Surrogate-model predictions

Calculations on a barium atom occupying a zirconium lattice site next to a rhenium atom occupying a zirconium lattice site in baddeleyite (ZrO₂) with ML-predicted HSE06 (remark: shallow levels aren't counted) yield a transition level above valence band (+3/+1) of 0.87 eV. Calculations on a beryllium atom occupying a germanium lattice site next to an iron atom occupying a germanium lattice site in rutile GeO₂ with ML-estimated HSE06 (remark: shallow levels aren't counted) yield a transition level above valence band (+1/0) of 0.53 eV. Calculations on P on O's site next to interstitial F in monoclinic HfO2 (P21/c) with surrogate HSE06 (remark: shallow levels aren't counted) yield a transition level above valence band (+2/0) of 2.65 eV. Calculations on Ca on Hf's site next to Sc on Zr's site in HfZrO4 (Pc) (an ordered alloy) with ML-estimated HSE06 (remark: shallow levels aren't counted) yield a transition level above valence band (0/-1) of 0.99 eV. With ML-predicted HSE06, we obtain for an iron atom occupying a gallium lattice site next to a nitrogen interstitial defect in monoclinic Ga₂O₃ (remark: shallow levels aren't counted) a transition level above valence band (-1/-2) of 4.16 eV. With ML-predicted HSE06, we obtain for a molybdenum atom occupying a zinc lattice site next to a chlorine interstitial defect in zinc-blende ZnS (remark: shallow levels aren't counted) a transition level above valence band (+1/0) of 1.5 eV. Calculations on an oxygen atom occupying a carbon lattice site next to an antimony atom occupying a carbon lattice site in 4H-SiC with surrogate HSE06 (remark: shallow levels aren't counted) yield a transition level above valence band (+3/+1) of 1.28 eV. Calculations on a beryllium atom occupying a silicon lattice site next to a scandium atom occupying a silicon lattice site in α-quartz SiO₂ with estimated HSE06 (remark: shallow levels aren't counted) yield a transition level above valence band (-2/-3) of 4.81 eV.